Calculated results with some random noise added

## monoclinic HfO2 (P21/c), Ba on Hf's site next to Ta on Hf's site
approximate HSE06 results
binding energy associated with Ba_Hf(-2) + Ta_Hf(+1) → Ba_Hf–Ta_Hf(-1): 0.43 eV

## 4H-SiC, complex of Al in place of one Si atom and substitutional B on the C sublattice
approximate HSE06 results
binding energy evaluated at mid-gap: -0.51 eV

## monoclinic ZrO2, Sc substituting for Zr and substitutional Ga on the Zr site side by side
approximate HSE06 results
remark: the host may rearrange around Ga_Zr–Sc_Zr(0)
transition level above valence band (0/-2): 1.57 eV